Estimates for ideal, clean interfaces

Formula & Method & Remark & Work of separation [J/m²] \\
\hline
delafossite PtCoO$_2$ (0001)/trigonal ZrSe$_2$ (0001) & ML-estimated r2SCAN+rVV10 & this method failed a lab check: work of separation & 2.42 \\
monoclinic SrBi$_2$O$_4$ (100)/chalcopyrite CuInTe$_2$ (110) & ML-estimated r2SCAN+rVV10 & - & 0.39 \\
orthorhombic Nb$_3$B$_4$ (001)/rhombohedral MgAl$_2$Se$_4$ (0001) & ML-estimated r2SCAN+rVV10 & this method failed a lab check: work of separation & 1.13 \\
orthorhombic PtGe$_2$ (010)/tetragonal Ta$_2$B (211) & ML-estimated r2SCAN+rVV10 & - & 3.22 \\
interface between Zr (0001) and rock salt-structured NaCl (001) & ML-estimated r2SCAN+rVV10 & this method failed a lab check: a work of adhesion's change between two substrates & 0.64 \\
P-31c Ti3O(10-11) on P6222 NbGe2(10-10) & ML-estimated r2SCAN+rVV10 & - & 3.96 \\
TiSi$_2$ (001) [Cmcm]/cubic ZrRu (100) & ML-estimated r2SCAN+rVV10 & - & 4.53 \\
rutile-type IrO$_2$ (100)/cubic K$_2$O (110) & ML-estimated r2SCAN+rVV10 & this method failed a lab check: work of separation & 2.09 \\
cubic CoSi (110)/B2 PrHg (110) & ML-estimated r2SCAN+rVV10 & - & 2.44 \\
Cmce Bi2TeO6(010) on Pmc21 AlInN2(010) [wurtzite (10-10)] & ML-estimated r2SCAN+rVV10 & - & 1.53 \\
cubic Mo$_3$Si (110)/trigonal La$_2$O$_3$ (0001) & ML-estimated r2SCAN+rVV10 & this method failed a lab check: work of separation & 1.83 \\
α-Al (100)/tetragonal Si$_3$Ge (110) [diamond structure (100)] & ML-estimated r2SCAN+rVV10 & this method failed a lab check: work of separation & 1.91 \\